Surrogate-model predictions

Compound; Theory; Work of separation [J/m²]
cubic ScAl3(110) on top of fcc Au(100); ML-predicted r2SCAN+rVV10; 3.3
fcc Co(100) on top of cubic ScAs(100); ML-predicted r2SCAN+rVV10; 2.4
rhombohedral Th3N4(0001) on top of tetragonal LaCuOS(001); ML-predicted r2SCAN+rVV10; 1.4
cubic RuAl(110) on top of tetragonal Ti5Te4(110); ML-predicted r2SCAN+rVV10; 2